Learned estimates of DFT results for known or invented materials (not simulated directly).

ML-DFT (r2SCAN) predicts that SnPd12Hf4 in Im-3m, cubic has a solar-weighted absorptance of an optically thick sample of 44.5 %.